These calculated values have been blurred a little, so none is exact

[approximate HSE06] monoclinic ZrO2, C on O's site next to Ca on Zr's site: binding energy (positive if they attract) (C_O(-2) + Ca_Zr(-2) → C_O–Ca_Zr(-4)) = -1.19 eV
[approximate HSE06] bulk 2H-WSe2, N on Se's site next to interstitial H: E_B (neutral) = 3.65 eV